Output of a DFT surrogate (not calculations).

At the ML-DFT (r2SCAN) level, Mg2Cd3Si10Pd20 (C2, No. 5) shows an E_f of -0.57 eV/atom.
At the ML-r²SCAN with HSE06 band edges level, the Y3Si5/AlN (000-1) metal-semiconductor junction (remark: this method failed a lab check) shows an n-type SBH of 2.04 eV.
According to ML-DFT (r2SCAN), K2CeBr4Cl2 (C2/m, No. 12) has a clamped-ion permittivity ε∞ computed with the r2SCAN functional of 3.26.
According to ML-r²SCAN+rVV10, the (001) surface of Hf6C5S (C2/m) has an E_surf of 2.51 J/m².
According to ML-r²SCAN+rVV10, Im-3m V (110) deposited on P42/mnm ZnSb2O6 (100) (remark: this method failed a lab check) has a work of interfacial separation of 5.23 J/m².
According to ML-r²SCAN+rVV10 with HSE06 band edges, monolayer GaS on an Os (0001) electrode (remark: this method failed a lab check) has an n-type SBH of 0.78 eV.
According to ML-DFT (r2SCAN), ScMgZrSb (P4/nmm, No. 129) has a Drude plasma frequency of 3.13 eV.
According to ML-r²SCAN+rVV10 with HSE06 band edges, monolayer TiS3 on a Co (10-10) electrode (remark: this method failed a lab check) has an n-type SBH of 0.14 eV.
According to ML-r²SCAN+rVV10 with HSE06 band edges, RuAl (110) in contact with GeO2 (101) (rutile type) has an n-type SBH of 0.61 eV.
At the ML-DFT (r2SCAN) level, BeCdB2O5 (P21/c, No. 14) shows an electron effective mass m* of 0.56 mₑ.
At the ML-DFT (r2SCAN) level, Ba2La9Ce4ZrTl12S30 (R3m, No. 160) shows a clamped-ion permittivity ε∞ computed with the r2SCAN functional of 6.47.
According to ML-hybrid DFT (HSE06), SrB2S3O13 (Pnma, No. 62) has an ε_inf of 2.41.